Estimates, from a fitted model

# ML-estimated bandgap [eV]; ML-estimated mean atomic volume [Å³ per atom]; ML-estimated highest optical phonon frequency [cm⁻¹]; ML-estimated heat of formation [eV/atom]; ML-estimated bulk modulus [gigapascals]
Fe1.87Cr0.13O3 | 2.1 10.15 675 -1.7 200
Mn(BiO3)2 | 1.3 12.61 667 -1.4 100
BaZr0.998V0.002O3 | 4.7 14.69 538 -3.7 160
Al3.2Ga0.8SiC4 | 2.4 11.37 887 -0.21 170
Ga0.08Al0.92P3O9 | 8.1 13.25 1317 -2.6 39
Cu1.6Zn1.25Sn0.392Ge0.588Se4 | 1.3 22.4 266 -0.50 58
Na2MgSiS4 | 4.2 20.8 544 -1.3 36
ScAgZnSe3 | 1.5 22.2 259 -1.1 57
Sn0.8In0.2O2 | 3.7 11.87 783 -1.9 200
RbInTe3S8 | 1.9 27.8 397 -0.35 19
Lu0.6O4Tb0.4V | 3.6 13.21 906 -3.2 140
AsRbS3Sr | 2.6 28.4 389 -1.3 23
V1.6As0.4O5 | 2.2 12.76 1044 -2.2 65
Ca3Sb1.08Bi0.92 | 0.75 32.3 211 -1.1 38
Li2Nb4S4O19 | 3.5 13.20 1122 -2.1 39
Na3AgSe2 | 2.4 25.7 218 -1.0 26
orthorhombic Al5Te3P3 (Pmm2) | 1.8 24.8 467 -0.71 54
Mg2Ge0.91Si0.09 | 0.70 21.7 271 -0.35 54
Ce3CuSnS7 (P63) | 2.0 22.9 377 -1.8 62
Sn0.7Tl0.3O2 | 2.5 12.48 718 -1.6 170
NaSiAsSe4 | 2.1 26.3 449 -0.59 19
YbS0.85Se0.15 | 1.2 23.3 233 -2.4 69
cubic Rb2ZrCl4Br1.4I0.6 (Fm-3m) | 3.1 32.2 326 -2.1 14
Cd0.06Al0.94Te0.19As0.81 | 2.0 24.0 401 -0.56 67